Surrogate-model predictions

a P-3m1 Sc2C(0001)/I4/m Ti5Te4(100) stack was studied in estimated r2SCAN+rVV10, where its work of separation equals 1.2 J/m².
Within estimated r2SCAN+rVV10, a R-3c InBO3(10-11)/I41/a BaMoO4(101) stack is found to have a work of separation of 0.7 J/m².
a Pnma PdSi(111)/P4/mmm NbRu(110) stack was studied in estimated r2SCAN+rVV10, where its work of separation equals 4.2 J/m².
Within estimated r2SCAN+rVV10, a P63/mmc Re(0001)/Pmn21 WTe2(001) stack is found to have a work of separation of 1.4 J/m².
a P4/mmm TiAl(101)/R-3c CaCO3(10-14) stack was studied in estimated r2SCAN+rVV10 (remark: this method failed a lab check: work of separation), where its work of separation equals 1 J/m².
a P42/mnm SnO2(110)/P4/nmm LaOCl(001) stack was studied in estimated r2SCAN+rVV10, where its work of separation equals 0.6 J/m².
Within estimated r2SCAN+rVV10, an I4/mmm Hf3Te2(001)/R-3m PtTe(0001) stack is found to have a work of separation of 0.4 J/m².
Pnnm Pd2B(010) on P6222 NbSi2(10-10) was studied in estimated r2SCAN+rVV10, where its work of separation equals 3.6 J/m².